Machine-learning estimates for materials that may not exist (not calculations):

compound & method & remark & formation energy [eV/atom] \\
\hline
amorphous Al$_{25.9}$Si$_{9.7}$Sr$_{3.1}$O$_{61.3}$ & ML-r2SCAN meta-GGA & a learned potential made the glass & -3.10 \\
amorphous germanium-silicon-tellurium-sulfur (8 at.% Ge, 31 at.% Si, 6 at.% Te and 55 at.% S) & ML-r²SCAN+D3 & a learned potential made the glass & -0.47 \\
amorphous Ca54Si46 oxide & ML-r2SCAN meta-GGA & a learned potential made the glass & -3.19 \\
amorphous Al$_{24.6}$Si$_{12.5}$Sc$_{1.9}$O$_{53.7}$N$_{7.3}$ & ML-r2SCAN meta-GGA & a learned potential made the glass & -2.83 \\
amorphous germanium-silicon-tellurium-selenium (27 at.% Ge, 24 at.% Si, 16 at.% Te and 33 at.% Se) & ML-r²SCAN+D3 & a learned potential made the glass & -0.08 \\
amorphous germanium-antimony-tellurium-selenium (43 at.% Ge, 9 at.% Sb, 26 at.% Te and 22 at.% Se) & ML-r²SCAN+D3 & a learned potential made the glass & -0.01 \\
amorphous Si59La23Al18 oxynitride with 38% N & ML-r2SCAN meta-GGA & a learned potential made the glass & -2.40 \\
amorphous silicon-antimony-sulfur (9 at.% Si, 15 at.% Sb and 76 at.% S) & ML-r²SCAN+D3 & a learned potential made the glass & -0.16 \\